{"formula": "Rb4Ca3Mg3Si3Ge3O20", "sg": "C2/c", "xc": "ML-r2SCAN", "remark": "without LO-TO splitting", "highest Γ-point phonon frequency [cm⁻¹]": 1004}
{"formula": "LaOI", "sg": "P4/nmm, No. 129", "xc": "ML-r2SCAN+rVV10", "remark": "without LO-TO splitting", "highest Γ-point phonon frequency [cm⁻¹]": 450}
{"formula": "ordered InI0.75Cl0.25", "sg": "Cmmm, No. 65", "xc": "ML-r2SCAN+rVV10", "remark": "without LO-TO splitting", "highest Γ-point phonon frequency [cm⁻¹]": 141}
{"formula": "MnNi3Ca3O8", "sg": "R-3m, No. 166", "xc": "ML-r2SCAN+U", "remark": "without LO-TO splitting", "highest Γ-point phonon frequency [cm⁻¹]": 580}
{"formula": "MoPtO4", "sg": "P4/n, No. 85", "xc": "ML-PBEsol+U", "remark": "without LO-TO splitting", "highest Γ-point phonon frequency [cm⁻¹]": 890}
{"formula": "CoGaZr4Se8", "sg": "F-43m", "xc": "ML-r2SCAN", "remark": "without LO-TO splitting", "highest Γ-point phonon frequency [cm⁻¹]": 259}
{"formula": "Ag2BaSiTe2Se2", "sg": "C2, No. 5", "xc": "ML-r2SCAN+rVV10", "remark": "without LO-TO splitting", "highest Γ-point phonon frequency [cm⁻¹]": 408}
{"formula": "Ni9Cr3V15Ta2Mg", "sg": "Cm, No. 8", "xc": "ML-r2SCAN", "remark": "without LO-TO splitting", "highest Γ-point phonon frequency [cm⁻¹]": 372}